Estimated by a model fitted to DFT

Q: What does estimated r2SCAN+rVV10 give for a film of tetragonal MoO₂(100) on orthorhombic Sr₂Ta₂O₇(010) (remark: this method failed a lab check: work of separation)?
A: The work of separation per unit area is 0.53 J m⁻².

Task: estimate the estimated r2SCAN+rVV10 result for P-3m1 SrMg2As2(10-11) on P212121 BeO2H2(101).
Answer: work of separation per unit area 0.5 J m⁻²

Q: What does estimated r2SCAN+rVV10 give for the Al(111)/Ca-terminated orthorhombic perovskite-type CaTiO₃(010) interface (remark: this method failed a lab check: a work of adhesion's change between two substrates)?
A: The interface separation energy is 1.12 J m⁻².

Task: estimate the estimated r2SCAN+rVV10 result for a film of cubic RuAl(100) on NiAs-type RhTe(10-10).
Answer: work of separation per unit area 2.85 J m⁻²

Task: estimate the estimated r2SCAN+rVV10 result for a film of trigonal MgO₂H₂(0001) on monoclinic Ga₄GeO₈(20-1).
Answer: work of separation per unit area 0.55 J m⁻²

Q: What does estimated r2SCAN+rVV10 give for a film of orthorhombic CuSbS₂(100) on tetragonal TeO₂(100)?
A: The work of separation per unit area is 0.39 J m⁻².

Q: What does estimated r2SCAN+rVV10 give for a film of enargite-type Cu₃PSe₄(110) on hexagonal AlN(10-10)?
A: The work of separation per unit area is 0.91 J m⁻².

Task: estimate the estimated r2SCAN+rVV10 result for a film of c-BN(111)A on SiO₂(101) [I-42d].
Answer: work of separation per unit area 3.4 J m⁻²

Task: estimate the estimated r2SCAN+rVV10 result for a film of cubic ZrIr₃(110) on cubic SrTiO₃(100) (remark: this method failed a lab check: work of separation).
Answer: work of separation per unit area 2.21 J m⁻²

Q: What does estimated r2SCAN+rVV10 give for Pbcn V2C(110) on Fd-3m ScNi2(100)?
A: The work of separation per unit area is 4.36 J m⁻².

Q: What does estimated r2SCAN+rVV10 give for a film of monoclinic Hf₂Te(100) on cubic FeRh(110)?
A: The work of separation per unit area is 2.53 J m⁻².

Q: What does estimated r2SCAN+rVV10 give for a film of tetragonal SnO(001) on monoclinic In₆S₇(001)?
A: The work of separation per unit area is 0.34 J m⁻².

Task: estimate the estimated r2SCAN+rVV10 result for a film of tetragonal SrWO₄(001) on cubic TlBr(110).
Answer: work of separation per unit area 0.36 J m⁻²

Task: estimate the estimated r2SCAN+rVV10 result for a film of cubic SrHg(100) on β-NaN₃(01-12) (remark: this method failed a lab check: work of separation).
Answer: work of separation per unit area 0.58 J m⁻²

Q: What does estimated r2SCAN+rVV10 give for a film of rhombohedral SbI₃(0001) on hexagonal Li₃As(10-10)?
A: The work of separation per unit area is 0.41 J m⁻².

Q: What does estimated r2SCAN+rVV10 give for Im-3m V(110) on P42/mnm CoGa3(100)?
A: The work of separation per unit area is 3.73 J m⁻².

Q: What does estimated r2SCAN+rVV10 give for a film of orthorhombic SrNbO₃(010) on CsCl-type ThTe(110)?
A: The work of separation per unit area is 1.8 J m⁻².

Task: estimate the estimated r2SCAN+rVV10 result for a film of cubic RuAl(100) on cubic CdS(110) (remark: this method failed a lab check: work of separation).
Answer: work of separation per unit area 2.56 J m⁻²

Task: estimate the estimated r2SCAN+rVV10 result for a film of tetragonal Ba₂Nb₅O₉(001) on cubic Ge(111) (remark: this method failed a lab check: work of separation).
Answer: work of separation per unit area 1.42 J m⁻²

Q: What does estimated r2SCAN+rVV10 give for a film of orthorhombic BaAg₂(011) on TiSi₂(001) [Fddd]?
A: The work of separation per unit area is 1.42 J m⁻².

Task: estimate the estimated r2SCAN+rVV10 result for a film of L21 Co₂FeAl(100) on monoclinic HfTe₃(001).
Answer: work of separation per unit area 2.14 J m⁻²

Task: estimate the estimated r2SCAN+rVV10 result for the Cu₃Au(111)/B-terminated aluminium diboride-type ScB₂(11−21) interface (remark: this method has passed no lab check, and failed one on pairs that react).
Answer: interface separation energy 3.31 J m⁻²

Task: estimate the estimated r2SCAN+rVV10 result for Sr(111) on GeO2(101) (rutile structure) (remark: this method failed a lab check: a work of adhesion's change between two substrates).
Answer: interface separation energy 3.56 J m⁻²

Q: What does estimated r2SCAN+rVV10 give for R-3m RbYS2(10-14) on R-3m KPrS2(10-14)?
A: The work of separation per unit area is 0.97 J m⁻².

Q: What does estimated r2SCAN+rVV10 give for a film of hexagonal ZnO(10-10) on wurtz-stannite Cu₂HgSiS₄(110)?
A: The work of separation per unit area is 0.72 J m⁻².

Q: What does estimated r2SCAN+rVV10 give for a film of bcc Li(110) on tetragonal SnO₂(100) (remark: this method failed a lab check: work of separation)?
A: The work of separation per unit area is 2.96 J m⁻².

Task: estimate the estimated r2SCAN+rVV10 result for a film of B20 PdGa(100) on C15 MgCu₂(100).
Answer: work of separation per unit area 2.76 J m⁻²

Q: What does estimated r2SCAN+rVV10 give for a film of cubic NbC(100) on tetragonal BAsO₄(100) (remark: this method failed a lab check: work of separation)?
A: The work of separation per unit area is 0.66 J m⁻².

Task: estimate the estimated r2SCAN+rVV10 result for a film of cubic Ir(111) on rock-salt ErAs(100).
Answer: work of separation per unit area 2.93 J m⁻²

Q: What does estimated r2SCAN+rVV10 give for a film of 1T-PtTe₂(0001) on orthorhombic NiSi(001)?
A: The work of separation per unit area is 1.08 J m⁻².

Q: What does estimated r2SCAN+rVV10 give for a film of orthorhombic Zr₂Se(100) on orthorhombic ZrSi(010)?
A: The work of separation per unit area is 1.82 J m⁻².

Task: estimate the estimated r2SCAN+rVV10 result for a film of hexagonal LaZn₅(10-10) on cubic DyH₂(111).
Answer: work of separation per unit area 1.62 J m⁻²